Task: estimate the ML-DFT-HSE06 result for Ac2ONF [P3m1, trigonal].
Answer: estimated bandgap 2.85 eV

Task: estimate the ML-G0W0 with spin-orbit coupling result for CdCa17Ba9O27 [R3m, rhombohedral].
Answer: estimated bandgap 4.72 eV

Task: estimate the ML-DFT-HSE06 result for Cu2RuO4 [C2/m].
Answer: estimated bandgap 0.73 eV

Q: What does ML-DFT-HSE06 give for NbRb2SCl5 [I4mm, tetragonal]?
A: The estimated bandgap is 2.82 eV.

Q: What does ML-DFT-HSE06 give for Pb3(SO3)2I2 [C2/c]?
A: The estimated bandgap is 3.62 eV.

Q: What does ML-GW (G0W0@r²SCAN) give for CoIn3N3 [Cmcm, orthorhombic]?
A: The estimated bandgap is 0.33 eV.

Q: What does ML-GW (G0W0@r²SCAN) give for Zn4Se3O [R3m, rhombohedral]?
A: The estimated bandgap is 1.70 eV.

Q: What does ML-DFT-HSE06 give for Nb6YLa3C4 [P-3m1, trigonal]?
A: The estimated bandgap is 0.00 eV.

Q: What does ML-DFT-HSE06 give for GeCa2BO6 [Pnma, orthorhombic]?
A: The estimated bandgap is 0.45 eV.

Q: What does ML-DFT-HSE06 give for Ta4Ti6ZnGa3S20 [P-62m]?
A: The estimated bandgap is 0.00 eV.

Q: What does ML-DFT-HSE06 give for C16H8Br2N2O2S2 [P-1, triclinic]?
A: The estimated bandgap is 3.19 eV.

Q: What does ML-DFT-HSE06 give for RhIn3Ti2Y2Li2O14 [P2_1/c, monoclinic]?
A: The estimated bandgap is 3.43 eV.

Task: estimate the ML-HSE06+D3 result for germanium(II) sulfide (GeS) [R-3m, rhombohedral].
Answer: estimated bandgap 0.43 eV

Q: What does ML-DFT-HSE06 give for K2Ce(PO4)2 [I41/amd]?
A: The estimated bandgap is 3.13 eV.

Task: estimate the ML-DFT-HSE06 result for Al9Fe2NiSr3 [I-4, tetragonal].
Answer: estimated bandgap 0.00 eV

Task: estimate the ML-DFT-HSE06 result for Ca2GaO5B [Ima2, orthorhombic].
Answer: estimated bandgap 5.04 eV

Task: estimate the ML-DFT-HSE06 result for BiK [P2_1/c, monoclinic].
Answer: estimated bandgap 0.81 eV

Task: estimate the ML-DFT-HSE06 result for Ta4AsSe [Amm2, orthorhombic].
Answer: estimated bandgap 0.00 eV

Q: What does ML-DFT-HSE06 give for CaPu(PZn4)2 [C2/m]?
A: The estimated bandgap is 0.00 eV.

Q: What does ML-DFT-HSE06 give for silver hexafluorogermanate (Ag2GeF6) [P-3m1, trigonal]?
A: The estimated bandgap is 4.02 eV.

Q: What does ML-DFT-HSE06 give for NbZr2Ge6 [C222, orthorhombic]?
A: The estimated bandgap is 0.00 eV.

Task: estimate the ML-DFT-HSE06 result for terbium tribromide (TbBr3) [R-3, rhombohedral] (remark: 4f levels left out).
Answer: estimated bandgap 5.06 eV

Task: estimate the ML-DFT-HSE06 result for AlSi3N5 [Cmc2_1, orthorhombic].
Answer: estimated bandgap 4.92 eV

Q: What does ML-DFT-HSE06 give for Cs2Ti6B3O3 [Immm]?
A: The estimated bandgap is 0.00 eV.

Task: estimate the ML-DFT-HSE06 result for Rb2NaAc4AgF16 [P-1].
Answer: estimated bandgap 5.69 eV

Task: estimate the ML-DFT-HSE06 result for Ta3LiNa2Ba3Se12 [P-1, triclinic].
Answer: estimated bandgap 2.29 eV

Q: What does ML-DD-r²SCANH with spin-orbit coupling give for CaMg7Ga16Ge8N32 [P-1]?
A: The estimated bandgap is 3.82 eV.

Task: estimate the ML-evGW0 result for BaZn4GeO7 [C2221].
Answer: estimated bandgap 4.33 eV

Q: What does ML-G0W0 with spin-orbit coupling give for AcVO4 [I41/a]?
A: The estimated bandgap is 5.51 eV.

Task: estimate the ML-DFT-HSE06 result for InW5Ta3S [P4mm, tetragonal].
Answer: estimated bandgap 0.00 eV

Q: What does ML-DFT-HSE06 give for Rh3Ni14GaNb3Ti3 [R3m, rhombohedral]?
A: The estimated bandgap is 0.00 eV.

Task: estimate the ML-DFT-HSE06 result for RbThF5 [C2/c].
Answer: estimated bandgap 9.12 eV